Learned estimates of DFT results for materials that may not exist (not calculations).

## Sr$_2$Cu$_3$ZnAs$_4$ (P222$_1$, orthorhombic)
ML-r2SCAN meta-GGA results
volume-specific absorption cross-section σ$_{abs}$/V of a small sphere in H₂O (400–700 nm): 11 μm²/μm³